Estimated by a model fitted to DFT

| Compound | Symmetry | Case | Theory | Remark | Result |
|---|---|---|---|---|---|
| cubic GaAs | - | single Ca atom replacing Ga in the first coordination shell of the Mg-on-Ga substitution | estimated HSE06 | shallow levels aren't counted | transition level above valence band (-1/-2) 0.32 eV |
| crystalline InGaZnO4, with Ga and Zn ordered in rows | - | Zn on the Ga sublattice adjacent to Mn at an interstitial site | ML-predicted HSE06 | - | complex binding energy, Zn_Ga(-1) + Mn_i(+2) → Zn_Ga–Mn_i(+1) 1.26 eV |
| rock-salt MgO | - | Sn_Mg with a neighbouring V_Mg [-2] | ML-r2SCAN | - | kinetic barrier to long-range diffusion 2.38 eV |
| w-AlN | - | Br_N-V_Al pair | ML-estimated HSE06 | shallow levels aren't counted | +1/0 ionization level above the VBM 1.82 eV |
| CuAu-I ordered InGaAs2 | - | C on As's site next to C on As's site, an ordered alloy | ML-estimated HSE06 | - | binding energy of the complex formed via C_As(-1) + C_As(-1) → C_As–C_As(-2) -0.48 eV |
| ZnO | P63mc | -1 state of vacancy-assisted Y on Zn sites (with V_Zn), wurtzite | ML-predicted r2SCAN | - | migration enthalpy 1.27 eV |
| bixbyite In2O3 | - | Mo atom occupying an In site paired with Y substituting for In | ML-estimated HSE06 | shallow levels aren't counted | E(+3/+2) − E_VBM 1.63 eV |
| wurtzite GaN | - | S on N's site next to interstitial Ni | ML-predicted HSE06 | - | association energy for S_N(+1) + Ni_i(+1) → S_N–Ni_i(+2) -0.62 eV |
| zinc-blende GaP | F-43m | interstitial Ni atom with the N-on-P substitution as its nearest neighbour | estimated HSE06 | - | energy lowering upon pairing, N_P(0) + Ni_i(+1) → N_P–Ni_i(+1) 0.16 eV |
| HfO2 | Pca21 | N_O with a neighbouring V_O in charge state +1, polar orthorhombic | estimated HSE06 | - | diffusion barrier 1.35 eV |
| SnO2 | P42/mnm | N atom at an interstitial site with charge -3, rutile | ML-estimated r2SCAN | - | hopping barrier for long-range diffusion 1.44 eV |
| HfZrO4 | Pc | tellurium on the oxygen site next to an extra, interstitial cobalt atom, an ordered alloy | ML-HSE06 | - | binding energy, neutral complex from neutral partners 0.51 eV |